Output of a DFT surrogate (not first-principles results)

BiSn₂Pt₅ (P4/nmm) / ML-DFT (r2SCAN) / estimated band gap 0.00 eV
Bi₅Sc₃O₈Br₈ (Cmm2) / ML-hybrid DFT (HSE06) / estimated band gap 3.53 eV
ZrHf2Ge (Cmcm), (151) surface / ML-DFT (r2SCAN) / WF 3.73 eV
Ni(111) on CeO2(110) (fluorite structure) / ML-r2SCAN+rVV10 with HSE06 band edges / ΦBn 0.90 eV
ZrSr2Si3 (Fddd) / ML-DFT (r2SCAN) / compression modulus 65 GPa
GaNdSrGeO₆ (C2/c), (10-1) surface / ML-DFT (r2SCAN) (remark: 4f levels left out) / ionization potential 6.46 eV
β-Al0.75Ga1.25O3/β-Al1.5In0.25Ga0.25O3 on β-Ga2O3(010) / an ML model of a dielectric-dependent hybrid + SOC (remark: this method failed a lab check) / conduction band offset of β-Al₁.₅In₀.₂₅Ga₀.₂₅O₃ with respect to β-Al₀.₇₅Ga₁.₂₅O₃ 0.19 eV
Ga₂AsP–a-Be₀.₈Al₀.₂O₁.₁ interface / ML-r2SCAN with hybrid band edges (remark: a learned potential made the glass; this method failed a lab check) / electron tunneling barrier 2.72 eV